monoclinic rubidium lanthanum scandium sulfide (Rb2LaScS4) [#10] by ML-r2SCAN+rVV10 -> formation energy -2.09 eV per atom
triclinic LiZn2Cu4Pd4 intermetallic [#2] by ML-DFT (r2SCAN) -> plasma frequency 5.79 eV
amorphous Sn41Zn39W20 oxide by ML-r2SCAN with HSE06's shift (remark: a learned potential made the glass; this method failed a lab check) -> estimated Tauc gap 3.38 eV
iron-gallium-phosphorus metallic glass (52 at.% Fe, 17 at.% Ga and 31 at.% P) by ML-DFT (r2SCAN) (remark: a learned potential made the glass) -> formation energy -0.09 eV/atom
TiCu on CdSe(000-1) by ML-DFT (r2SCAN) -> interface energy -0.50 J/m²
interface of ZnxMg1−xS (x = 0.1875) with HgxZn1−xS (x = 0.25), pseudomorphic on ZnSe(001) by ML-HSE06 + spin-orbit coupling (remark: this method failed a lab check) -> hole barrier from the first layer into the second -1.02 eV
amorphous magnesium-gallium-germanium-selenium (10 at.% Mg, 9 at.% Ga, 39 at.% Ge and 42 at.% Se) by an ML model of a learned potential -> density 4.55 g/cm³
orthorhombic PtZn3 intermetallic [#59] by ML-DFT (r2SCAN) -> shear modulus 44.3 GPa